formula & space group & theory & result \\
\hline
ZnScMoS$_4$ (001) surface & Imma & ML-r2SCAN+rVV10 & surface energy σ 0.89 J m⁻² \\
Ge$_3$Sb$_6$S$_7$O$_{14}$ & P2$_1$/c & ML-HSE06 hybrid DFT & estimated VBM–CBM gap 3.11 eV \\